| Crystal | Symmetry | Case | Theory | Remark | Result |
|---|---|---|---|---|---|
| Sr2HfTe4 | Pbam | - | ML-r²SCAN+rVV10 | - | shear modulus 19.2 GPa |
| hafnium diselenide monolayer supported on nickel disilicide (110) | - | - | ML-r²SCAN+rVV10 with HSE06 band edges | this method failed a lab check | electron barrier 0.30 eV |
| Bi | #166 | rhodium dissolved at low concentration | ML-r²SCAN+rVV10 | - | heat of solution from its element 1.18 eV |
| LiMnZrVO6 | #146 | - | ML-r²SCAN | - | electronic permittivity by r2SCAN 6.10 |
| GdSnTaO6 | #14 | - | ML-r²SCAN | - | hole mass 5.5 m_e |
| iridium (111)/silicon nitride (10−10) (β-silicon nitride structure) interface | - | - | ML-r²SCAN+rVV10 | this method failed a lab check | work of separation 2.42 J/m² |
| NiV5Ru6 | #10 | - | ML-r²SCAN | - | plasma frequency 3.00 eV |
| Ni3Ga2Ge | #12 | - | ML-r²SCAN | - | estimated band gap 0.00 eV |
| bilayer VI2 | - | - | ML-r²SCAN+rVV10 | this method failed a lab check | work of separation 0.206 J/m² |
| Rb6Na3HfMo5O20 | Cm | - | ML-r²SCAN+U | - | electron effective mass 6.5 electron masses |
| Hf2Sc5MoN8 | #12 | - | ML-HSE | - | estimated band gap 0.04 eV |
| Ti2GeO6 | #58 | - | ML-r²SCAN | - | static dielectric constant 83 |
| amorphous GeSiTe (atomic ratio Ge:Si:Te = 32:8:60) | - | - | ML-r²SCAN+D3 | a learned potential made the glass | formation energy 0.06 eV/atom |
| stack with a mixed oxide of scandium (75%) and promethium (25%) between amorphous SiO2 and amorphous HfO2 | - | - | ML-r²SCAN | a learned potential made the glass; this method failed a lab check; the HfO2 is largely crystalline | threshold shift -0.244 V |
| amorphous Zn–In–W–O (28.7 at.% Zn, 7.6 at.% In, 5.9 at.% W and 57.8 at.% O) | - | - | ML-r²SCAN+rVV10 | a learned potential made the glass | density 6.27 g/cm³ |
| monolayer α-In2Se3 (tetrahedral In down) on In(101) | - | - | ML-r²SCAN+rVV10 | - | unrelaxed work of separation 0.32 J/m² |
| ZnInGaSnP4 | #7 | - | ML-r²SCAN+rVV10 | - | estimated band gap 1.33 eV |
| hafnium oxide with a ZrTi overlayer | - | - | ML-r²SCAN | a learned potential made the glass; this method failed a lab check | effective work function 3.56 eV |
| amorphous SiO2/HfO2 with an oxide layer of Nb, at 10.9×10¹⁴ cations/cm² | - | - | ML-r²SCAN | a learned potential made the glass; this method failed a lab check; the HfO2 is largely crystalline | threshold shift -0.238 V |
| HfAu2 | #63 | - | ML-r²SCAN | - | mean linear thermal expansion at 300 K 11.6 ppm/K |
| Ba6SbP2I3 | #12 | - | ML-r²SCAN+rVV10 | - | electron effective mass 0.47 electron masses |
| Hg2BeS3 | #166 | interstitial S | ML-r²SCAN+rVV10 with HSE06 band edges | further charges may be stable | transition level above valence band (+1/0) 0.64 eV |
| zirconium disilicide/germanium (110) stack | - | - | ML-r²SCAN with HSE06 band edges | this method failed a lab check | electron barrier 0.53 eV |
| Ca4PtAu | #123 | - | ML-r²SCAN | - | phonon-limited resistivity at 300 K 19.8 μΩ cm |